Estimates from a network trained on simulations for known or invented materials (not simulated directly).

[ML-r2SCAN+U shifted to the HSE06 gap] BaCoF4 (Cc, #9): direct absorption edge (α = 10 μm⁻¹) = 7.4 eV
[ML-r2SCAN+rVV10 shifted to the HSE06 gap] PoF4 (I4/mmm): direct absorption edge (α = 10 μm⁻¹) = 5.7 eV
[ML-r2SCAN+rVV10 shifted to the HSE06 gap] As10H6CaN4O4 (I41/amd, #141): direct absorption edge (α = 10 μm⁻¹) = 3.3 eV
[ML-r2SCAN+rVV10 shifted to the HSE06 gap] Hg3SnS2Cl6 (C2/m, #12): direct absorption edge (α = 10 μm⁻¹) = 4.3 eV
[ML-r2SCAN shifted to the HSE06 gap] Sr2(PO4)(OH) (Pnma, #62): direct absorption edge (α = 10 μm⁻¹) = 7.9 eV
[ML-r2SCAN shifted to the HSE06 gap] Ba2MnSi2O7 (C2/c, #15): direct absorption edge (α = 10 μm⁻¹) = 7.0 eV
[ML-r2SCAN+rVV10 shifted to the HSE06 gap] C9H8F7PSi (P-1): direct absorption edge (α = 10 μm⁻¹) = 5.0 eV
[ML-r2SCAN+U shifted to the HSE06 gap] potassium hexafluoroiridate(V) (P21/m, #11): direct absorption edge (α = 10 μm⁻¹) = 3.8 eV